Surrogate-model predictions

When Pm-3m BaMoO3(100) on Pnma LaYO3(100) is calculated with surrogate r²SCAN+rVV10 (remark: this method failed a lab check: work of separation), the ideal work of separation (W_sep) is 1.51 J/m2.

We ran surrogate r²SCAN+rVV10 on a ZrW2 (110)/TiH2 (101) junction and found that its ideal work of separation (W_sep) is 3.18 J/m2.

We ran surrogate r²SCAN+rVV10 on an Ir (001)/O-terminated delafossite-structured PtCoO2 (0001) stack (remark: this method has passed no lab check, and failed one on pairs that react) and found that its separation work is 2.85 J/m2.

We ran surrogate r²SCAN+rVV10 on an YbHg (100)/Mo5Ge3 (100) junction and found that its ideal work of separation (W_sep) is 2.55 J/m2.